Estimated by a model fitted to DFT

At the estimated HSE06 level, Fe substituting for Al next to a Cu interstitial in α-Al2O3 shows a binding energy (attraction positive) for Fe_Al(-1) + Cu_i(-1) → Fe_Al–Cu_i(-2) of 1.18 eV.
At the ML-r2SCAN level, Sb_int in charge state 0 in Si in Fd-3m (diamond-cubic) shows a migration barrier of 0.92 eV.
At the ML-predicted HSE06 level, the nearest-neighbour pair of the Na_i defect and one Mg atom in place of a host Hf atom in HfZrO4 in Pc (an ordered alloy) shows a binding energy evaluated at the conduction band's bottom of 0.48 eV.
At the surrogate HSE06 level, a complex of an extra, interstitial Li atom and an extra, interstitial N atom in baddeleyite-type HfO2 (remark: shallow levels aren't counted) shows a +4/+3 ionization level above the VBM of 0.96 eV.
At the surrogate HSE06 level, a Cl atom occupying a N site paired with Hf at a Ga site in hexagonal GaN shows an energy gain upon Cl_N(+2) + Hf_Ga(+1) → Cl_N–Hf_Ga(+3) of -1.14 eV.
According to estimated HSE06, vanadium substituting for silicon neighboring magnesium substituting for carbon in 4H-carborundum in P6₃mc (remark: shallow levels aren't counted) has a (-1/-2) level relative to the valence band maximum of 2.63 eV.
At the ML-HSE06 level, a vacant O site in the first coordination shell of an extra Cu atom between lattice sites in beta-Ga2O3 in C2/m (remark: shallow levels aren't counted) shows a transition level for +3/+1 relative to the VBM of 2.17 eV.
According to ML-HSE06, a complex of a C_O substitution and F replacing an O atom in argutite (GeO2) has an energy lowering upon pairing, C_O(0) + F_O(+1) → C_O–F_O(+1) of 0.28 eV.